These calculated values have been blurred a little, so none is exact

wurtzite GaN (space group P63mc), Cd on Ga's site next to interstitial H; approximate HSE06; binding energy of the complex ((Cd_Ga-Hᵢ)⁰ from Cd_Ga¹⁻ + Hᵢ¹⁺, energy cost of separating the pair) 1.38 eV
polar orthorhombic hafnium oxide (space group Pca2₁, orthorhombic), oxygen–zirconium complex (Oᵢ–Zr_Hf); approximate HSE06 (remark: the host may rearrange around Zr_Hf–O_i(+2); the host may rearrange around O_i(+2)); binding energy of the complex ((Zr_Hf-Oᵢ)²⁺ from Zr_Hf⁰ + Oᵢ²⁺, energy cost of separating the pair) 0.04 eV